At the ML-r2SCAN+rVV10 level, Amm2 BaTiO3(100) on P21/c HfS2(10-1) (remark: this method failed a lab check) shows a work of separation of 1.00 J/m².